In place of calculations or measurements, all entries below give a machine-learned model's estimate of what the named method would yield. Some random noise has been added.

The ML-predicted HSE06 data give the pair binding energy for neutral defects (isolated defects minus complex) for the ($\mathrm{O_{i}}$ + $\mathrm{Se_{Si}}$) complex in zinc-blende Si$_{0.5}$Ge$_{0.5}$ (an ordered alloy) as 0.93 eV.
For the trap binding energy (last interstitial only, all species neutral, positive if trapped) of the vacancy-dopant cluster TeV in α-Ge with interstitial Ag attached, ML-predicted HSE06 yields about 3.02 eV.
If ML-predicted HSE06 is used for H on Si's site next to Na on Ge's site in zinc-blende SiGe (F-43m, an ordered alloy), the resulting binding energy (positive if they attract) (between neutral defects) is 2.5 eV.
The ML-predicted HSE06 prediction for the binding energy of the complex for neutral defects (> 0 is attractive) of a substitutional magnesium dopant neighboring a substitutional vanadium dopant in Si (elemental silicon) is 1.93 eV.
Note that the ML-predicted HSE06 pairing energy (neutral pair from neutral constituents, positive = bound) for Ba on Si's site next to interstitial Ru in zinc-blende SiGe (F-43m, an ordered alloy) is about 2.6 eV.
With ML-predicted HSE06, the pair binding energy for neutral defects (> 0 is attractive) for the Zr(Ge)–Sb(Ge) pair in Ge (germanium) is 1.06 eV.
Checked the ML-predicted HSE06 binding energy (positive if they attract) (between neutral defects) for an O–W defect pair (OSi–WSi) in diamond cubic silicon and got 2.52 eV.
The ML-predicted HSE06 result for the pair binding energy (neutral defects, energy released on pairing) of a pair made of substitutional tin and substitutional yttrium in germanium is 0.4 eV.
